None of the values below was calculated or measured; each is a machine-learned estimate of what the named method would yield. Some random noise has been added.

Note on the Zr(B)–H(i) center in BN (F-43m): binding energy (positive if they attract) (between neutral defects) with ML-HSE06 hybrid DFT is 1.0 eV.
[ML-r2SCAN+rVV10] The relaxed interfacial work of separation for the Co (0001)/fluorite-type CeO2 (111) stack with a sheet density of 7.9e14 Cl atoms per cm² between the layers (remark: this method failed a lab check: a work of adhesion's change between two substrates) is about 0.35 J m-2.
ML-r2SCAN meta-GGA predicts the segregation energy (energy change on moving the dopant from inside the semiconductor to its most stable interface site) for vanadium at an interstitial site at the interface that SiGe (110) forms with CuAl (remark: an idealized interface) to be about -2.7 eV.
In this work, the relaxed separation work (lower of the values for leaving the impurity on the film or on the substrate) for Si-terminated 312 MAX-type Ti3SiC2 (0001) coated with NiAl (110), with S at a coverage of 0.38 ML at the boundary (remark: not checked against measurements) at the ML-r2SCAN meta-GGA level is about 0.96 J m-2.
The ML-HSE06 hybrid DFT data give the pair binding energy (neutral pair from neutral constituents, positive means attraction) for Ag on Hf's site next to interstitial B in monoclinic HfO2 (P21/c) as 6.5 eV.
For the Nb (110)/rock salt-type HfN (110) interface after the addition of B at 0.55 monolayer coverage (remark: this method has passed no lab check, and failed one on pairs that react), ML-r2SCAN+rVV10 gives the relaxed separation work as 4.3 J m-2.
With the ML-r2SCAN meta-GGA functional, the film-substrate work of separation (including relaxation, with the impurity remaining on the surface where it is more stable) for Tl (0001)/B-terminated aluminium diboride-type TaB2 (0001) with a sheet density of 9.4e14 N atoms per cm² between film and substrate (remark: not checked against measurements) works out to 0.8 J m-2.
Method: ML-HSE06 hybrid DFT; property: neutral-interstitial binding energy; structure: a single Pd interstitial attached to a vacancy with one C on neighbouring lattice sites in diamond cubic Si (Fd-3m); value: 4.03 eV.
What does ML-r2SCAN meta-GGA give for the separation energy per unit area (after relaxation, impurity kept on the side that minimizes the energy) of Rh (001) deposited over F at an areal density of 7.9 nm^-2 on scheelite-type BaWO4 (001) (remark: not checked against measurements)? 0.76 J m-2.
For Cl_P-Zr_i in indium(III) phosphide (InP), the ML-HSE06 hybrid DFT binding energy E_b (positive = bound) for neutral pair from neutral constituents is 0.3 eV.
Within ML-HSE06 hybrid DFT, the binding energy (positive if they attract) (between neutral defects) for a pair made of selenium at the oxygen position and copper in an interstitial position (Se_O–Cu_i) in B4 zinc oxide comes to -0.1 eV.
ML-HSE06 hybrid DFT predicts the binding energy Eb (neutral pair from neutral constituents, positive if bound) for interstitial Cr next to interstitial Nb in InGaZnO4 (P2/m, an ordered alloy) to be 0.8 eV.
Turning to Ag (111) on W5Si3-type Mo5Si3 (101) with 8.7 atoms/nm² of Cl where the two meet (remark: not checked against measurements), the ML-r2SCAN meta-GGA interfacial work of separation (both surfaces relaxed, impurity retained by the one that binds it more strongly) amounts to 0.3 J m-2.
The predicted Eb for neutral pair from neutral constituents (energy cost of separating the pair) for the F_O–Cᵢ pair in rutile TiO₂ (P4₂/mnm), using ML-HSE06 hybrid DFT, is 0.4 eV.
Here the interstitial trapping energy (energy before capture minus energy after, neutral charge states throughout) for diamond cubic elemental silicon containing the Ta interstitial attached to a complex of one vacancy and one Sb on adjoining lattice sites is given by ML-HSE06 hybrid DFT as 2.81 eV.
Entry for Pd (111) on ζ-Fe2N-type Mo2C (101) with 3.5 atoms/nm² of O where the two meet (remark: this method has passed no lab check, and failed one on pairs that react): ML-r2SCAN+rVV10 work of adhesion (energy per area to part the interface into relaxed surfaces, leaving the impurity where the energy is lower) = about 2.75 J m-2.
Next is Bi (0001) on TaN (10-10) (tungsten carbide type) with a sheet density of 8.9e14 Zr atoms per cm² trapped beneath the film (remark: this method has passed no lab check, and failed one on pairs that react), where ML-r2SCAN+rVV10 puts the relaxed film-substrate work of separation at 2.7 J m-2.
According to ML-r2SCAN meta-GGA, the best-site segregation energy (interface minus semiconductor interior) for a single Ta interstitial in the interfacial region of ScGe/Si (110) (remark: an idealized interface) equals -3.43 eV.
